A fitted model's guesses for materials that may not exist (not first-principles results)

Formula & Functional & Remark & Result \\
\hline
TiNi on BeTe(110) & ML-r²SCAN with HSE06 band edges & this method failed a lab check & electron barrier height 1.38 eV \\
amorphous Ni70La15Ta15 oxide & ML-r²SCAN with HSE06's shift & a learned potential made the glass; this method failed a lab check & predicted Tauc gap 4.32 eV \\